We used a machine-learned model to estimate what the named method would give for every value below; these are not calculations or measurements. Some random noise has been added.

As for the Co(0001)/SiO2(101) (α-cristobalite structure) interface with 2.4 atoms/nm² of Si (remark: not checked against measurements), the relaxed separation work with ML-r2SCAN comes out at 0.2 J/m².
The table lists the ML-r2SCAN dopant segregation energy (positive if the dopant prefers the semiconductor interior to every interface site) for a single Zn atom replacing Si at the interface between Mo8P5 and Si(111) (remark: an idealized interface) as about -1.3 eV.
The pairing energy (isolated neutral defects minus neutral pair, positive if bound) obtained with ML-HSE06 for the nearest-neighbour configuration of Ta at an interstitial site and interstitial Ni in germanium is 0.9 eV.
Note on one P atom in place of a host Si atom at the interface of Si(001) with an overlayer of amorphous La2O3 (remark: an idealized interface; a learned potential made the glass): interface segregation energy with ML-r2SCAN is -0.21 eV.
When one S atom in an interstitial position and an interstitial C atom on neighbouring sites in SiGe, ordered as zinc blende (the real alloy is random) is treated with ML-HSE06, the neutral complex binding energy is 1.94 eV.
The ML-r2SCAN+rVV10 relaxed work of separation (impurity left on the energetically preferred surface) for an overlayer of Ta(110) on rhombohedral trifluoride-type AlF3(10-10) with 5.0e14 atoms/cm² of H at the buried interface (remark: this method failed a lab check: a work of adhesion's change between two substrates) is about 1.09 J/m².
The ML-HSE06 prediction for the pair binding energy (energy of the isolated neutral defects minus that of the neutral pair) of the Br-on-N substitution paired with Na on the B sublattice at nearest-neighbour distance in BN (F-43m) is about 5.7 eV.
The table lists the ML-HSE06 neutral-state binding energy for an interstitial vanadium atom as a nearest neighbour of one Si atom in place of a host N atom in wurtzite AlN as about 5.84 eV.
The table lists the ML-r2SCAN relaxed work of separation (impurity left on the energetically preferred surface) for the Cr(110)/TiN(110) (rock salt structure) interface with Zr at an areal density of 10.6 nm^-2 (remark: not checked against measurements) as 3.80 J/m².
